Within ML-r2SCAN+U, LuFe2CrO6 [P1] is found to have a hole mass of 5.1 m_e.

Within ML-r2SCAN+rVV10, C₆H₆KLiO₇ [P1̄, no. 2] is found to have a hole mass of 11.3 m_e.

TlYAs₂O₈ [I4̄m2, no. 119] was studied in ML-r²SCAN, where its hole mass equals 3.2 m_e.

Within ML-r2SCAN+rVV10, Cs2Lu2PuSe6 [P-1] is found to have a hole mass of 1.47 m_e.

Within ML-r2SCAN, averaged at 300 K, over all directions, Sr5Sb2O2 [C2/m] is found to have a mean hole mass of 0.63 mₑ.

Within ML-r2SCAN+U+rVV10, V2In4FeBr14 [P21] is found to have a hole mass of 4.2 m_e.

Within ML-r2SCAN+rVV10, ZnRb₂GeTe₂S₂ [Pc, no. 7] is found to have a hole mass of 0.93 m_e.

Within ML-r2SCAN+rVV10, K₂YbNpCl₈ (potassium ytterbium neptunium chloride) [P2/m, no. 10] is found to have a hole mass of 16.6 m_e.

RhCuTl₄Zr₂Pu₆O₂₆ [P1̄, no. 2] was studied in ML-r²SCAN, where its hole mass equals 5.7 m_e.

Ca₂GeSe₄ [Pnma, no. 62] was studied in ML-r²SCAN, where its hole mass equals 1.47 m_e.

Cs₂AgNbTe₄ (cesium silver niobium telluride) [Fddd, no. 70] was studied in ML-r2SCAN+rVV10, without spin-orbit coupling, averaged at 300 K, over all directions, where its mean hole mass equals 1.01 mₑ.

Within ML-r²SCAN, K₄In₃GaP₄ (potassium indium gallium phosphide) [Pm, no. 6] is found to have a hole mass of 0.75 m_e.